Surrogate-model predictions for known or invented materials (not calculations)

Hf2PPt [#166], (01-18) slab; ML-r2SCAN; r2SCAN-calculated nitrogen adsorption energy ΔE_N -1.92 eV
lanthanum diantimonide (LaSb2) [#9], (010) slab; ML-RPBE; hydrogen adsorption energy calculated with the RPBE functional -0.01 eV
Ta3Sn5B2 [#127], (100) slab; an ML model of the study of adsorption in HSE06 (starting from r2SCAN+rVV10's structures); E_ads of CO (HSE06) -1.12 eV
FePd3Sr4 [P4/mmm], (110) surface; ML-RPBE; hydrogen adsorption energy calculated with the RPBE functional -0.54 eV
Pt4AgNi [#12], (31-3) slab; ML-r2SCAN; r2SCAN-calculated hydrogen adsorption energy ΔE_H -0.61 eV
Sc4Mg3Pt [#123], (111) slab; an ML model of the study of adsorption in HSE06+D4 (starting from r2SCAN+rVV10's structures); ΔE_ads of S (HSE06-D4) -3.74 eV
ThCoGe [#194], (10-14) slab; ML-RPBE; carbon adsorption energy calculated with the RPBE functional 1.81 eV
Pd6Ga5 [#12], (023) slab; ML-RPBE; RPBE-calculated adsorption energy E_ads for OH 0.09 eV